Ta4GaGe (tantalum gallium germanide) (space group No. 124) by ML-DFT-r2SCAN => plasma frequency 3.47 eV
Zr6Ta12Ga2Sn4Ge3 (space group No. 189) by ML-DFT-r2SCAN => estimated band gap 0.00 eV
a-Ta0.64B0.05C0.08H0.23 (ρ = 1.720 g/cm³) by ML-r²SCAN+rVV10 (remark: a learned potential made the glass) => Young's modulus 157 GPa
Sr0.5Ca0.5ZrO3/LaScO3 heterojunction on KTaO3(001) by an ML model of a dielectric-dependent hybrid with spin–orbit coupling (remark: this method failed a lab check) => hole barrier from the first layer into the second -0.61 eV